Machine-learning estimates, not calculations

ML-r2SCAN predicts that interstitial Co atoms in charge state 0 in 3C-SiC has a migration barrier of 1.85 eV.